Estimates for ideal, clean interfaces

## Y (0001) on V-terminated A15-structured V3Si (001)
ML-predicted r2SCAN+rVV10 results
remark: this method has passed no lab check, and failed one on pairs that react
work of separation W_sep: 3.1 J m⁻²

## Fm-3m ScB12(110) on Pm-3m CsBr(110)
ML-predicted r2SCAN+rVV10 results
remark: this method failed a lab check: work of separation
work of separation W_sep: 0.7 J m⁻²

## CuPd (110) on rhombohedral trifluoride-structured AlF3 (01−12)
ML-predicted r2SCAN+rVV10 results
remark: this method failed a lab check: a work of adhesion's change between two substrates
work of separation W_sep: 0.4 J m⁻²

## Ag5SbS4 (110)/SrZn2As2 (0001) interface
ML-predicted r2SCAN+rVV10 results
work of separation W_sep: 0.6 J m⁻²

## RbAgO (110)/TiS2 (0001) interface
ML-predicted r2SCAN+rVV10 results
work of separation W_sep: 0.5 J m⁻²

## BaTe (100)/Ca2Sn (100) interface
ML-predicted r2SCAN+rVV10 results
work of separation W_sep: 0.8 J m⁻²

## cubic LaAlO3 (100)/Ar (100) interface
ML-predicted r2SCAN+rVV10 results
work of separation W_sep: 0.2 J m⁻²

## LiPd (0001)/YB6 (110) interface
ML-predicted r2SCAN+rVV10 results
work of separation W_sep: 2.6 J m⁻²

## Cr2AlC (0001)/BeO (0001)A interface
ML-predicted r2SCAN+rVV10 results
remark: this method failed a lab check: work of separation
work of separation W_sep: 2.5 J m⁻²

## Fd-3m ZrW2(110) on Fm-3m Cu(110)
ML-predicted r2SCAN+rVV10 results
work of separation W_sep: 4.3 J m⁻²

## TiO2 (101) [I4_1/amd]/TmOI (001) interface
ML-predicted r2SCAN+rVV10 results
work of separation W_sep: 0.2 J m⁻²

## BaCu2O2 (001)/cubic C (100) interface
ML-predicted r2SCAN+rVV10 results
work of separation W_sep: 2.3 J m⁻²

## bcc W (110)/BaTe3 (001) interface
ML-predicted r2SCAN+rVV10 results
remark: this method failed a lab check: work of separation
work of separation W_sep: 2.3 J m⁻²

## P6/mmm La10Si8O3(10-10) on P21/c MoO2(10-1)
ML-predicted r2SCAN+rVV10 results
work of separation W_sep: 2 J m⁻²

## Ti5Te4 (100)/Cs2PtC2 (10-10) interface
ML-predicted r2SCAN+rVV10 results
remark: this method failed a lab check: work of separation
work of separation W_sep: 0.3 J m⁻²

## Fm-3m DyH2(111) on Pm-3m TbHg(100)
ML-predicted r2SCAN+rVV10 results
work of separation W_sep: 1.6 J m⁻²

## K (100)/Dy (10-10) interface
ML-predicted r2SCAN+rVV10 results
work of separation W_sep: 0.6 J m⁻²

## PtAl (110)/Rb2SnCl6 (110) interface
ML-predicted r2SCAN+rVV10 results
remark: this method failed a lab check: work of separation
work of separation W_sep: 0.9 J m⁻²

## Fd-3m C(111) on I-42d CuAlS2(110)
ML-predicted r2SCAN+rVV10 results
work of separation W_sep: 1.7 J m⁻²

## CuZn (110) on X1 oxyorthosilicate-structured La2SiO5 (100)
ML-predicted r2SCAN+rVV10 results
remark: this method failed a lab check: a work of adhesion's change between two substrates
work of separation W_sep: 0.8 J m⁻²

## C2/m Sr2Ru3O10(10-1) on Pm-3m NdCd(100)
ML-predicted r2SCAN+rVV10 results
work of separation W_sep: 6 J m⁻²

## P4/mmm CoPt(001) on F-43m GaSb(110)
ML-predicted r2SCAN+rVV10 results
remark: this method failed a lab check: work of separation
work of separation W_sep: 2.7 J m⁻²

## TaIr3 (111)/LaCu2 (0001) interface
ML-predicted r2SCAN+rVV10 results
work of separation W_sep: 3.7 J m⁻²

## LaGa2 (0001)/TaSi2 (0001) interface
ML-predicted r2SCAN+rVV10 results
work of separation W_sep: 2.9 J m⁻²

## Os (0001) on MnP-structured PdSi (111)
ML-predicted r2SCAN+rVV10 results
remark: this method has passed no lab check, and failed one on pairs that react
work of separation W_sep: 4 J m⁻²

## Fm-3m PtSn2(111) on I4/mmm Pt2Si(112)
ML-predicted r2SCAN+rVV10 results
work of separation W_sep: 1.9 J m⁻²

## MnAl (001)/HfTe3 (001) interface
ML-predicted r2SCAN+rVV10 results
work of separation W_sep: 1.6 J m⁻²

## Nb3B2 (100)/AlSb (110) interface
ML-predicted r2SCAN+rVV10 results
remark: this method failed a lab check: work of separation
work of separation W_sep: 2.9 J m⁻²

## rhombohedral Ga2O3 (01-12)/Cs2PtCl6 (100) interface
ML-predicted r2SCAN+rVV10 results
work of separation W_sep: 0.3 J m⁻²

## Pb (100)/Mg (0001) interface
ML-predicted r2SCAN+rVV10 results
work of separation W_sep: 1 J m⁻²

## Pb (111)/VTc (111) interface
ML-predicted r2SCAN+rVV10 results
work of separation W_sep: 2.7 J m⁻²

## Ni3P (110)/Ir3Ge7 (110) interface
ML-predicted r2SCAN+rVV10 results
work of separation W_sep: 2.3 J m⁻²